Machine-learning estimates (not first-principles results)

When amorphous Sb32Ge6Si10S52 is calculated with an ML model of a learned potential, the density is 3.57 g/cm³.
We ran an ML model of a learned potential on a-Si0.56Mg0.23Ta0.21O1.875 and found that its density is 3.63 g/cm³.
When amorphous As17Ge10Si7Se66 is calculated with an ML model of a learned potential, the density is 3.85 g/cm³.
When a-Ge0.89Mg0.11O1.89 is calculated with an ML model of a learned potential, the density is 3.24 g/cm³.